# Surrogate-model predictions for possibly hypothetical materials

β-Ga$_{1.5}$Al$_{0.5}$O$_{3}$/β-AlGa$_{0.5}$In$_{0.5}$O$_{3}$ heterojunction grown on β-AlGaO$_{3}$(010) | an ML model of a dielectric-dependent hybrid+SOC (remark: this method failed a lab check) | valence band offset (β-Al$_{0.5}$Ga$_{1.5}$O$_{3}$ relative to β-AlIn$_{0.5}$Ga$_{0.5}$O$_{3}$) 0.05 eV
rhombohedral Ag6 Sc8 Si1 in R-3, #148 | ML-r2SCAN | Drude plasma frequency 1.80 eV
orthorhombic La2 S1 Se1 Te4 in Amm2, #38 | ML-r2SCAN+rVV10 | enthalpy of formation -1.45 eV/atom
Ta2VGa3BMo9 in Cmmm | ML-r2SCAN | shear modulus 110 GPa
orthorhombic Ag$_{3}$PS$_{4}$(110)/rhombohedral B$_{6}$P(0001) junction | ML-r2SCAN+rVV10 with HSE06 band edges | valence band offset (Ag$_{3}$PS$_{4}$ relative to B$_{6}$P) 0.71 eV
(110)-oriented cubic Fe2 Si1 V1 surface in Fm-3m, #225 | ML-r2SCAN | r²SCAN ΔE$_{ads}$(H) -0.93 eV
Zr-Hf-Si-Ti-O glass (cation ratio Zr:Hf:Si:Ti = 43:35:14:8) | ML-r2SCAN+rVV10 (remark: a learned potential made the glass) | ρ 6.31 g cm⁻³
monoclinic Ni2 Sn1 Te3 in P2$_{1}$, #4 | ML-r2SCAN | bulk elastic modulus 78 GPa
stack with a mixed oxide of dysprosium (50%) and radium (50%) between amorphous SiO$_{2}$ and amorphous HfO$_{2}$ | ML-r2SCAN (remark: a learned potential made the glass; this method failed a lab check; the HfO2 is largely crystalline) | threshold-voltage change (ΔV$_{TH}$) -0.767 V
(114)-oriented tetragonal Ba4 O10 V3 surface in I4/mmm, #139 | ML-r2SCAN | E$_{ads}$ of CO (r2SCAN) -0.77 eV
rhombohedral Pt1 S8 Sn3 in R-3m, #166 | ML-r2SCAN+rVV10 (remark: without LO-TO splitting) | maximum zone-center phonon frequency (no LO-TO splitting) 344 cm⁻¹
AlAs0.3125Sb0.6875/Si0.0625Ge0.9375 on GaAs(001) | ML-HSE06+SOC (remark: this method failed a lab check) | conduction band offset (Si$_{0.0625}$Ge$_{0.9375}$ relative to AlAs$_{0.3125}$Sb$_{0.6875}$) 0.15 eV
monoclinic Ga1 Sn2 in C2/c, #15 | ML-r2SCAN | predicted band-gap energy 0.00 eV
Te-Sb-Ge glass (26 at.% Sb and 12 at.% Ge, balance Te) | ML-r2SCAN+rVV10 (remark: a learned potential made the glass) | ΔE$_{f}$ 0.03 eV/atom
cubic GaN(100) covered by α-Nd$_{2}$S$_{3}$(101) | ML-r2SCAN+rVV10 (remark: this method failed a lab check) | work of separation 2.22 J m⁻²
L12 VRh$_{3}$(111)/rock-salt KH(100) contact | ML-r2SCAN+rVV10 with HSE06 band edges (remark: this method failed a lab check) | Schottky barrier Φ$_{n}$ 0.63 eV